Machine-learning estimates, not calculations

Calculations on the hexagonal niobium nitride (10-10)/hexagonal titanium(10-11) interface with surrogate r²SCAN+rVV10 yield a W_sep of 4.55 J m-2. With surrogate r²SCAN+rVV10, we obtain for the monoclinic niobium ditelluride (10-1)/cubic lead(100) interface a W_sep of 0.49 J m-2. With surrogate r²SCAN+rVV10, we obtain for the hexagonal tantalum diboride (10-11)/rhombohedral RbLaS2(10-14) interface (remark: this method failed a lab check: work of separation) a W_sep of 0.97 J m-2. With surrogate r²SCAN+rVV10, we obtain for the cubic lead titanate (110)/trigonal tin disulfide (0001) interface a W_sep of 0.33 J m-2.